ML-DFT (r2SCAN) predicts that Ag6SbSn in P4/mmm has a bandgap calculated with spin–orbit coupling (SOC) of 0.00 eV.

ML-DFT (r2SCAN) gives Ca2Si in Fm-3m (at 300 K) a percentage share of four-phonon interactions in the scattering of heat-conducting phonons of 6.7.